Q: What does ML-r²SCAN+rVV10 give for BL MgTl$_2$Se$_4$ (remark: this method failed a lab check)?
A: The reversible work of separation per unit interface area is 0.28 J/m².

Task: estimate the ML model of the study of adsorption in HSE06 (starting from r²SCAN's structures) result for the (111) surface of Al5Ta24Se49 (Cm).
Answer: E$_{ads}$(S) from HSE06 -1.5 eV

Task: estimate the ML-DFT-r2SCAN result for Gd2Co3Ge5 (C2/c).
Answer: predicted band gap 0.0 eV

Q: What does ML-r²SCAN+rVV10 give for MgAs2S4 (C2/m)?
A: The formation energy per atom is -0.5 eV per atom.

Q: What does ML-r²SCAN+rVV10 give for the monoclinic As$_2$Se$_3$ (010)/orthorhombic CaMnO$_3$ (100) interface (remark: this method failed a lab check)?
A: The work of separation (WoS) is 0.5 J/m².

Q: What does an ML model of a learned potential give for amorphous As69Sr31 oxide?
A: The ρ is 4.0 g/cc.

Task: estimate the ML model of a dielectric-dependent hybrid + SOC result for a Ba$_{0.5}$Sr$_{0.5}$TiO$_3$/KTa$_{0.75}$Nb$_{0.25}$O$_3$ heterostructure, pseudomorphic on Sr$_{0.5}$Pb$_{0.5}$Hf$_{0.5}$Sn$_{0.5}$O$_3$(001) (remark: this method failed a lab check).
Answer: valence-band edge of Ba$_{0.5}$Sr$_{0.5}$TiO$_3$ above that of KTa$_{0.75}$Nb$_{0.25}$O$_3$ 0.3 eV

Task: estimate the ML-r²SCAN+rVV10 result for the (120) La$_6$Zn$_3$In$_4$Ga$_2$ surface (Pmc2$_1$).
Answer: work function 3.4 eV

Task: estimate the ML-DFT-r2SCAN result for the Ni_Sn + Sn_Ni antisite pair in Nb$_2$Ni$_3$SnHg$_2$ (Fmm2) (charge: 0).
Answer: energy required to interchange two atoms on nearby lattice sites 1.5 eV

Q: What does ML-DFT-HSE06 give for ThTe (Fm$\bar{3}$m)?
A: The predicted band gap is 0.0 eV.

Q: What does ML-DFT-r2SCAN give for the (10-11) surface of Zn3InFeO6 (R3m)?
A: The specific surface energy is 1.3 J/m².

Task: estimate the ML-DFT-HSE06 result for Ba3Ag2As4 (C2/m).
Answer: predicted band gap 0.0 eV

Q: What does ML-DFT-r2SCAN give for SrYAuSe$_2$S (Cmcm) (remark: without LO-TO splitting)?
A: The highest optical phonon frequency at Γ is 255 cm⁻¹.

Task: estimate the ML-DFT-r2SCAN result for Ti$_4$Ru$_3$Sn (R$\bar{3}$m).
Answer: formation energy per atom -0.6 eV per atom

Task: estimate the ML-r²SCAN with hybrid band edges result for Si covered by a-Si$_{0.6}$P$_{0.4}$O$_{2.2}$ (remark: a learned potential made the glass; this method failed a lab check).
Answer: electron barrier height 3.4 eV

Task: estimate the ML-DFT-r2SCAN result for Ir3Cd on amorphous Al2O3 (remark: a learned potential made the glass).
Answer: work of adhesion W$_{ad}$ for rigid separation 1.0 J/m²

Q: What does ML-DFT-r2SCAN give for Al$_3$OF$_7$ (R3)?
A: The modulus of rigidity is 77 GPa.

Task: estimate the ML-BEEF-vdW, on RPBE's structures result for the (211) surface of Ca3Ni4Ga4 (I-43m).
Answer: ΔE$_{ads}$ of H* (DFT, BEEF-vdW) -0.7 eV

Q: What does ML-r²SCAN+rVV10 give for the (201) BaSr$_2$CaSnSeS$_4$ surface (P1)?
A: The specific surface energy is 0.5 J/m².

Task: estimate the ML-DFT-r2SCAN result for Pt$_4$Ge$_2$Bi$_3$ (F$\bar{4}$3m).
Answer: predicted band gap 0.0 eV

Q: What does ML-DFT-HSE06 give for cobalt substituting for magnesium in MgCdTe$_2$ (I$\bar{4}$2d) (remark: further charges may be stable)?
A: The E(+/0) - E$_{VBM}$ is 0.0 eV.

Q: What does ML-HSE06 + SOC give for an InGaP (50% In)/In$_{0.1875}$Ga$_{0.8125}$As$_{0.4375}$P$_{0.5625}$ heterostructure, pseudomorphic on GaAs(001) (remark: this method failed a lab check)?
A: The conduction-band edge of In$_{0.1875}$Ga$_{0.8125}$As$_{0.4375}$P$_{0.5625}$ above that of In$_{0.5}$Ga$_{0.5}$P is 0.0 eV.

Q: What does ML-HSE06 + SOC give for a ZnSeTe (37.5% Te)/In$_{0.6875}$Al$_{0.3125}$As$_{0.75}$Sb$_{0.25}$ heterostructure, pseudomorphic on In$_{0.0625}$Ga$_{0.9375}$As(001) (remark: this method failed a lab check)?
A: The valence-band edge of ZnSe$_{0.625}$Te$_{0.375}$ above that of In$_{0.6875}$Al$_{0.3125}$As$_{0.75}$Sb$_{0.25}$ is -0.8 eV.

Q: What does ML-DFT-HSE06 give for SrCa$_3$Te$_4$ (Pm$\bar{3}$m)?
A: The predicted band gap is 2.3 eV.

Task: estimate the ML-DFT-r2SCAN result for Si (001) with a WN overlayer, with Sn segregation.
Answer: γ$_{int}$ -1.2 J/m²

Task: estimate the ML-DFT-r2SCAN result for a single hafnium impurity atom in face-centered tetragonal In.
Answer: impurity solution energy relative to its pure element 0.1 eV

Q: What does ML-DFT-r2SCAN give for Hf3ScAl3Ni3Rh2 (R3m)?
A: The unscreened plasma frequency is 2.3 eV.

Task: estimate the ML-r²SCAN+rVV10 with HSE06 band edges result for a K (110) coating on ZrSiO$_4$ (101).
Answer: n-type Schottky barrier 1.7 eV

Task: estimate the ML-DFT-r2SCAN result for Ti$_4$CrGe$_3$ (P$\bar{3}$1m).
Answer: electrical resistivity at 300 K 87 micro-ohm cm

Task: estimate the ML-DFT-r2SCAN result for Si$_2$TeO$_7$ (Pa$\bar{3}$).
Answer: formation energy per atom -2.1 eV per atom

Task: estimate the ML-r²SCAN+rVV10 with HSE06 band edges result for an Ir (111) coating on MgWO$_4$ ($\bar{1}$11).
Answer: n-type Schottky barrier 1.3 eV

Task: estimate the ML-DFT-r2SCAN result for Cs$_2$MnTeO$_6$ (P$\bar{3}$m1).
Answer: predicted band gap 2.8 eV